{"compound": "HfSn on 3C-SiC(001)", "method": "ML-r2SCAN with HSE06 band edges", "remark": "this method failed a lab check", "n-type Schottky barrier height [eV]": 0.3}
{"compound": "Bi2Fe2Y2O9", "space_group": "Pbam", "method": "ML-r2SCAN+U", "effective hole mass [m_e]": 3}
{"compound": "tetragonal ScHfIr2", "space_group": "I4/mmm, tetragonal", "method": "ML-r2SCAN", "K0 [GPa]": 202}
{"compound": "monoclinic LiAlTlGaO4", "space_group": "P2_1/m, monoclinic", "system": "(100) surface", "method": "an ML model of the study of adsorption in HSE06+D4 (starting from r2SCAN's structures)", "E_ads(H) from HSE06+D4 [eV]": 0.6}
{"compound": "triclinic Na3ZrFeO5", "space_group": "P-1, triclinic", "system": "(11-2) surface, from the bulk band edges", "method": "ML-r2SCAN+U", "ionization potential (IP) [eV]": 4.8}
{"compound": "orthorhombic PrAuOSe", "space_group": "Cmme, orthorhombic", "system": "(001) surface, from the bulk band edges", "method": "ML-HSE06", "remark": "4f levels left out", "ionization potential (IP) [eV]": 5.9}
{"compound": "orthorhombic CaLaPtGa", "space_group": "Amm2, orthorhombic", "method": "ML-r2SCAN", "plasma frequency [eV]": 3.3}
{"compound": "cubic Nb3Al3O", "space_group": "Fd-3m, cubic", "system": "neutral vacancy on the aluminum sublattice (V_Al), aluminum-rich environment", "method": "ML-r2SCAN", "defect formation enthalpy ΔHf [eV]": 1.8}
{"compound": "MgSi on amorphous Al2O3", "method": "ML-r2SCAN", "remark": "a learned potential made the glass; this method failed a lab check", "eWF [eV]": 3.4}
{"compound": "a-Ga2Ge2O7 on top of GaSb", "method": "ML-r2SCAN with hybrid band edges", "remark": "a learned potential made the glass; this method failed a lab check", "conduction band discontinuity (Ga2Ge2O7 relative to GaSb) [eV]": 0.4}
{"compound": "monoclinic Ca3Nb4O12F2", "space_group": "C2/c, monoclinic", "system": "(001) surface", "method": "ML-r2SCAN", "ionization potential (IP) [eV]": 7.2}
{"compound": "orthorhombic KGd2CuSe4", "space_group": "Cmcm, orthorhombic", "method": "ML-HSE06", "estimated energy band gap [eV]": 1.7}
{"compound": "GaTi4P3", "space_group": "P42/mmc", "system": "(112) surface", "method": "ML-r2SCAN", "surface energy [J/m2]": 1.5}
{"compound": "CrN(100) covered by NdS2(100)", "method": "ML-r2SCAN+rVV10", "remark": "this method failed a lab check", "work of interfacial separation [J/m2]": 0.9}
{"compound": "ScCuGe", "space_group": "P63mc", "method": "ML-HSE06", "estimated energy band gap [eV]": 0.0}
{"compound": "C12H22N2O2S2", "space_group": "P-1", "method": "ML-r2SCANh", "high-frequency dielectric constant": 2.6}
{"compound": "rhombohedral Ca2Hf2Mg4GaCo6Rh3", "space_group": "R32, rhombohedral", "method": "ML-r2SCAN, from the Fermi surface", "mean free-carrier plasma frequency ωpl [eV]": 2.2}
{"compound": "thallium in copper at 850 K", "method": "ML-r2SCAN", "free energy change per solute atom on segregation from the bulk to grain boundaries [eV]": -0.7}
{"compound": "trigonal ZnFeCuAs2", "space_group": "P3m1, trigonal", "method": "ML-r2SCAN", "formation enthalpy [eV atom⁻¹]": 0.0}
{"compound": "MnIr(112)/Bi2Ti4O11(100)", "method": "ML-r2SCAN+rVV10 with HSE06 band edges", "remark": "this method failed a lab check", "n-type Schottky barrier height [eV]": 0.7}
{"compound": "non-crystalline 71.8SiO2–21.5SrO–2.6Ta2O5–4.1TiO2 (mol%)", "method": "an ML model of a learned potential", "dens. [g/cc]": 3.0}
{"compound": "In0.6875Al0.0625Ga0.25As/AlAs on InP(110)", "method": "ML-HSE06 with spin–orbit coupling", "remark": "this method failed a lab check", "VBM of In0.6875Al0.0625Ga0.25As relative to AlAs [eV]": 0.4}
{"compound": "monoclinic CsBSe3", "space_group": "P2_1/c, monoclinic", "system": "hydrogen at an interstitial site (H_i)", "method": "an ML model of the study of a defect (r2SCAN+rVV10, against HSE06's band edges, with one trapped carrier's self-interaction removed)", "remark": "further charges may be stable", "defect formation energy E_f (EF at midgap, most favorable chemical potentials) [eV]": 1.1}
{"compound": "amorphous Ge54Ga26Se13S7", "method": "an ML model of a learned potential", "dens. [g/cc]": 4.7}
{"compound": "HfRu(110) covered by hexagonal CdS(11-20)", "method": "ML-r2SCAN+rVV10", "remark": "this method failed a lab check", "work of interfacial separation [J/m2]": 2.3}
{"compound": "BaZrO3(100) covered by B(10-11)", "method": "ML-r2SCAN+rVV10", "remark": "this method failed a lab check", "work of interfacial separation [J/m2]": 2.3}
{"compound": "monoclinic ordered Zr0.25Ti0.75O2", "space_group": "C2/m, monoclinic", "method": "ML-r2SCAN", "remark": "without LO-TO splitting", "top zone-centre optical mode [cm⁻¹]": 814}
{"compound": "Pt(111)/Mg3Sb2(10-11), lattice match 2", "method": "ML-r2SCAN+rVV10 with HSE06 band edges", "remark": "this method failed a lab check", "n-type Schottky barrier height [eV]": 0.2}
{"compound": "tetragonal K4Li2ZrGe4O13", "space_group": "P4nc, tetragonal", "method": "ML-r2SCAN", "K0 [GPa]": 59}
{"compound": "Al0.3125Ga0.6875As0.6875Sb0.3125–In0.1875Al0.8125As0.6875Sb0.3125 heterointerface, coherently strained to (001)-oriented In0.125Al0.875Sb", "method": "ML-HSE06 with spin–orbit coupling", "remark": "this method failed a lab check", "VBM of Al0.3125Ga0.6875As0.6875Sb0.3125 relative to In0.1875Al0.8125As0.6875Sb0.3125 [eV]": 0.3}
{"compound": "RbNdO2(10-14)/monoclinic Al2O3(100) interface", "method": "ML-r2SCAN+rVV10 with HSE06 band edges", "remark": "4f levels left out", "VBM of RbNdO2 relative to Al2O3 [eV]": 0.9}
{"compound": "W(110) on YVO4(100) (zircon structure)", "method": "ML-r2SCAN+rVV10 with HSE06 band edges", "n-type Schottky barrier height [eV]": 0.4}